At the ML-DFT (r2SCAN) level, the (110) facet of As2 Ni4 Ta1 (space group P42/mnm) shows a surface energy of 1.5 J/m2.
At the ML-DFT (r2SCAN) level, the (11-20) facet of Al3 Au2 Na3 Rh1 (space group P-62m) shows a surface energy of 0.7 J/m2.
According to ML-DFT (r2SCAN), the (001) surface of Cr2Rh9Pd (space group P4/mmm) has a surface energy of 2.2 J/m2.
At the ML-DFT (r2SCAN) level, the (311) facet of In1 Ir1 Lu2 (space group Fm-3m) shows a surface energy of 1.1 J/m2.